Machine-learning estimates, not calculations

monoclinic hafnia, diffusion of interstitial In, +1 charge state; surrogate DFT-r2SCAN; migration barrier: 2.2 eV
rutile tin dioxide, diffusion of interstitial Si, +2 charge state; ML-predicted DFT-HSE06; migration barrier: 1.11 eV
hexagonal lanthana, diffusion of interstitial Pd, neutral; ML-estimated DFT-r2SCAN; migration barrier: 0.68 eV
MgO (space group Fm-3m), As migration by the interstitial mechanism, rock-salt, charge +1; estimated DFT-r2SCAN; migration barrier: 1.08 eV
rock-salt zirconium nitride, diffusion of interstitial B; ML-DFT-r2SCAN; migration barrier: 1.5 eV
zinc-blende gallium phosphide, diffusion of interstitial vanadium, +1 charge state; ML-estimated DFT-HSE06; migration barrier: 1.02 eV
3C-silicon carbide, Mn–vacancy pair moving on the Si sublattice, -1 charge state; estimated DFT-HSE06; migration barrier: 4.59 eV
garnet YAG, diffusion of interstitial S, -2 charge state; surrogate DFT-HSE06; migration barrier: 1.18 eV
Si (space group Fd-3m), Lu migration by the vacancy mechanism, diamond-cubic, on Si's site, paired with a vacancy of Si, charge +1; ML-estimated DFT-r2SCAN; migration barrier: 2.58 eV
corundum aluminum oxide, diffusion of interstitial C, neutral; ML-estimated DFT-r2SCAN; migration barrier: 2.7 eV
β-gallium(III) oxide, diffusion of interstitial Fe, +1 charge state; estimated DFT-r2SCAN; migration barrier: 0.15 eV
HfZrO4 (space group Pc), Ta migration by the interstitial mechanism, ordered ferroelectric, charge +5; surrogate DFT-r2SCAN; migration barrier: 2.35 eV
rutile titanium dioxide, Zn–vacancy pair moving on the Ti sublattice, -4 charge state; ML-DFT-r2SCAN; migration barrier: 1.71 eV
hcp ruthenium, H–vacancy pair moving on the Ru sublattice; ML-predicted DFT-r2SCAN; migration barrier: 1.14 eV
cuprite copper(I) oxide, diffusion of interstitial Si, +4 charge state; ML-estimated DFT-r2SCAN; migration barrier: 1.08 eV
rhombohedral lithium tantalate, diffusion of interstitial W, +2 charge state; ML-DFT-HSE06; migration barrier: 2.23 eV
ZnSe (space group F-43m), S migration by the interstitial mechanism, zinc-blende, charge 0; ML-estimated DFT-r2SCAN; migration barrier: 0.61 eV
zircon-type ZrSiO4, As–vacancy pair moving on the O sublattice, -1 charge state; ML-predicted DFT-r2SCAN; migration barrier: 3.94 eV
tetragonal zirconium dioxide, diffusion of interstitial Au, -1 charge state; ML-DFT-r2SCAN; migration barrier: 1.33 eV
zinc-blende indium phosphide, diffusion of interstitial C, -2 charge state; surrogate DFT-r2SCAN; migration barrier: 1.23 eV
bixbyite yttria, diffusion of interstitial Cl, +3 charge state; estimated DFT-r2SCAN; migration barrier: 2.07 eV
tetragonal tin monoxide, diffusion of interstitial Fe, neutral; ML-DFT-HSE06; migration barrier: 0.68 eV
AlN (space group P63mc), Ar migration by the interstitial mechanism, wurtzite, charge 0; surrogate DFT-r2SCAN; migration barrier: 0.99 eV
rutile germania, diffusion of interstitial S, -2 charge state; ML-estimated DFT-r2SCAN; migration barrier: 0.6 eV